Surrogate-model predictions

1. h-BN [P63/mmc], F on N's site next to O on N's site: ML-estimated HSE06 energy released by the reaction F_N(+1) + O_N(+1) → F_N–O_N(+2) -0.96 eV
2. monoclinic hafnium oxide [P2₁/c, monoclinic], complex formed by a Cd dopant on a Hf site and the vanadium interstitial: ML-HSE (remark: shallow levels aren't counted) triple donor level (2+/3+) below E_c 5.39 eV
3. α-quartz SiO2 [P3221], nearest-neighbour configuration of an interstitial F atom and Nb occupying one Si site: estimated HSE06 (remark: shallow levels aren't counted) transition level below conduction band (+1/0) 7.18 eV
4. cuprite Cu2O, Cr_i-Mn_i pair: estimated HSE06 neutral-state association energy 0.74 eV
5. CuAu-I ordered InGaAs2, complex of the Si_Ga substitutional defect and Sc occupying one Ga site at nearest-neighbour separation, an ordered alloy: surrogate HSE06 complex binding energy, Sc_Ga(0) + Si_Ga(+1) → Sc_Ga–Si_Ga(+1) 0.01 eV
6. zinc-blende GaAs, In on Ga's site next to Ni on Ga's site: estimated HSE06 energy released by the reaction In_Ga(0) + Ni_Ga(0) → In_Ga–Ni_Ga(0) -0.01 eV
7. SnO2, 0 state of the Te_O–V_O complex, rutile: ML-r2SCAN energy barrier for diffusion (excluding formation) 3.26 eV
8. 4H-SiC [P63mc], O on C's site next to Sc on Si's site: surrogate HSE06 (remark: shallow levels aren't counted) E(+1/0) − E_VBM 2.52 eV
9. β-Ga2O3, Mo on Ga's site next to Ti on Ga's site: ML-HSE06 (remark: shallow levels aren't counted) thermodynamic +2/+1 level above the valence band 2.76 eV
10. molybdenite (MoS2) [P63/mmc], N_S substitution next to a Zr_Mo substitution: ML-estimated HSE06 (remark: shallow levels aren't counted) depth of the -1/-2 level below the CBM 1 eV
11. α-Al2O3 [R-3c], N_O-Fe_i complex: ML-predicted HSE06 energy gain upon N_O(+1) + Fe_i(+3) → N_O–Fe_i(+4) -0.09 eV
12. C [Fd-3m], Be_i defect next to one Cu atom in an interstitial position: ML-estimated HSE06 (remark: shallow levels aren't counted) position of the +2/+1 level above the VBM 1.3 eV
13. CaF2 [Fm-3m], Te_i with charge -2, fluorite-type: ML-estimated r2SCAN activation energy for migration 1.23 eV
14. InGaZnO4 [P2/m], Li interstitial with a single Ta atom replacing In as its nearest neighbour, an ordered alloy: ML-predicted HSE06 complex binding energy for total charge +3 -0.57 eV
15. monoclinic ZrO2, Ta occupying one Zr site next to Ba at a site normally held by Zr: estimated HSE06 fixed-charge binding energy (q = +1) 0.22 eV
16. wurtzite AlN, As interstitial [+3]: ML-predicted r2SCAN hopping barrier for long-range diffusion 1.61 eV
17. Ge-I, nearest-neighbour pair of substitutional Co on the Ge site and a single Ge vacancy: ML-estimated HSE06 (remark: shallow levels aren't counted) 0/-1 level relative to the VBM 0.11 eV
18. rock-salt MgO, nearest-neighbour pair of a single Na atom replacing Mg and a single Ag atom replacing Mg: surrogate HSE06 (remark: shallow levels aren't counted) +1/0 level relative to the VBM 0.15 eV
19. HfZrO4 [Pc], La_Hf-O_i complex, an ordered alloy: ML-predicted HSE06 charge-conserving binding energy for La_Hf(0) + O_i(+2) → La_Hf–O_i(+2) 0.87 eV
20. zinc-blende InP, Cr_i defect paired with one Se atom in place of a host P atom at nearest-neighbour distance: ML-HSE06 binding energy for E_F pinned at the valence band's top -0.73 eV
21. zinc-blende SiGe, complex of oxygen replacing a germanium atom and interstitial cobalt, an ordered alloy: surrogate HSE06 binding energy in the neutral charge state 1.39 eV
22. wurtzite GaN, Cl_i interstitial beside B replacing a Ga atom: ML-predicted HSE06 complex binding energy with E_F at the conduction band's bottom 1.03 eV
23. cubic BAs [F-43m], Ge on B's site next to Hf on B's site: ML-estimated HSE06 (remark: shallow levels aren't counted) E_C − ε(+2/+1) 0.12 eV
24. 2H-WS2, nearest-neighbor pair of O in place of one S atom and Al on the W site: ML-HSE06 (remark: shallow levels aren't counted) -2/-3 level, VBM-referenced 1.04 eV